Estimates, from a fitted model

Columns: ML-estimated compression modulus [GPa]; ML-estimated thermal conductivity [W/(m K)]; ML-estimated volume per atom [Å³]; ML-estimated formation enthalpy [eV atom⁻¹]; ML-estimated Debye temperature [K]
VInAuC 142 14.5 14.65 -0.13 267
ZrMnMo 169 13.4 16.68 -0.16 334
FeI 22.4 2.17 26.3 -0.27 147
Zn$_{0.95}$Mg$_{0.05}$As 66 1.82 20.1 -0.24 287
SiGeTe$_3$ 28.2 1.31 29.9 -0.16 164
ZnSb2Au 65 8.2 24.8 -0.10 197
Ni4V2O9 145 6.1 10.54 -1.82 548
GaTe$_3$ 24.5 1.12 31.7 -0.28 178
Ir$_5$In$_4$ 181 10.9 17.83 -0.17 255
SmNi₄Ge₈ 122 13.5 15.65 -0.39 354
ZnAs$_4$ (#2) 53 2.60 22.2 -0.13 273
K$_3$Cr$_2$AgO$_8$ 34.1 1.14 16.20 -1.79 257
Sc$_{0.64}$Ga$_{0.36}$SbO$_4$ (#20) 196 15.4 11.34 -2.34 571
CoBi$_4$O$_7$ 63 1.42 15.27 -1.24 236
SbGeBr 23.3 2.18 30.5 -0.32 178
Li$_4$CaGe$_5$ 45.6 9.2 19.12 -0.36 348
Au(CoGe)$_2$ 161 24.4 14.14 -0.13 313
Na$_4$Te$_7$S$_3$O$_{28}$ 45.2 1.39 13.85 -1.42 286
Nb$_7$Ni$_{3.6}$Mg$_{2.4}$ 158 11.9 16.28 -0.13 315
InRu$_2$C 211 23.7 13.28 -0.01 353
CaCuSi$_2$Se$_6$ 41.0 0.85 23.7 -0.85 226
Ba$_2$Bi$_{0.06}$Y$_{0.94}$Cu$_3$O$_{6.85}$ 110 5.2 13.44 -2.11 394
CaScAl$_2$IF$_{10}$ 57 2.23 16.02 -3.74 387
InBW 199 26.6 14.03 -0.07 371